Machine-learning estimates, not calculations

Within ML-estimated r2SCAN+rVV10, hexagonal NiSb(0001) deposited on rhombohedral KYS2(0001) (remark: this method failed a lab check: work of separation) is found to have a work of separation of 0.34 J/m².
Within ML-estimated r2SCAN+rVV10, rhombohedral RbTmO2(10-14) deposited on rhombohedral RbLuSe2(10-14) is found to have a work of separation of 0.68 J/m².
Within ML-estimated r2SCAN+rVV10, Pnma Ni2Si(100) on Cmce Ga(001) is found to have a work of separation of 2.65 J/m².
trigonal ZrTe2(0001) deposited on tetragonal TaBO4(110) was studied in ML-estimated r2SCAN+rVV10 (remark: this method failed a lab check: work of separation), where its work of separation equals 0.23 J/m².